Calculated results with some random noise added

ferroelectric orthorhombic HfO2, nearest-neighbor pair of Si substituting for Hf and N substituting for O / approximate HSE06 (remark: some electrons of N_O–Si_Hf(-2) may be the host's own; some electrons of N_O–Si_Hf(-3) may be the host's own) / -2/-3 charge-state transition energy above the VBM 5.38 eV